Surrogate-model predictions

With ML-predicted HSE06, we obtain for a P vacancy paired with Mo on the In site in zinc-blende InP (F-43m) a binding energy E_b (isolated defects minus complex) for Mo_{In} (q = 0) + V_{P} (q = -1) ⇌ (Mo_{In}-V_{P}) (q = -1) of 1.11 eV.